- Si<sub>20</sub>H<sub>14</sub>N<sub>2</sub>O<sub>8</sub> (P-1): ML-r²SCAN+rVV10 hole mass 1.6 m_e
- Ta7V42Cu7Ir (P-3): ML-r2SCAN bulk modulus K 183 GPa
- bilayer PtTe: ML-r²SCAN+rVV10 (remark: this method failed a lab check) work of adhesion 0.71 J/m²
- ordered NiGa<sub>0.2</sub>Al<sub>0.8</sub> (P4/mmm): ML-r2SCAN ΔH<sub>f</sub> -0.6 eV atom⁻¹
- N2H4·H2O (P3121): ML-r²SCAN+rVV10 ΔH<sub>f</sub> -0.5 eV atom⁻¹
- Y<sub>4</sub>GaTe<sub>3</sub> (P31m): ML-r2SCAN plasma energy ħω_p 2.5 eV
- CaNb<sub>2</sub>O<sub>6</sub> (Pm-3), Li at the Ca position: ML-r²SCAN with HSE06 band edges (remark: further charges may be stable) transition level ε(0/−1) measured from the VBM 0.7 eV
- YPO<sub>4</sub> (I4<sub>1</sub>/amd), Zr at the Y position: ML-HSE06 (remark: further charges may be stable) transition level ε(0/−1) measured from the VBM 7.6 eV
- Bi (R-3m), dilute Ti dopant: ML-r²SCAN+rVV10 solution energy relative to the elemental solute 1.4 eV
- ScPdAg<sub>2</sub> (Cmcm): ML-r2SCAN G 37 GPa
- amorphous SiO<sub>2</sub>/HfO<sub>2</sub> interface with 10.9×10¹⁴ niobium atoms per cm² added as an oxide layer: ML-r2SCAN (remark: a learned potential made the glass; this method failed a lab check; the HfO2 is largely crystalline) shift in threshold voltage -0.24 V
- Ti2Ni21Ag6Hg2P6O6 (C2/m), neutral Ag vacancy, Ag-rich: ML-r2SCAN formation energy 0.2 eV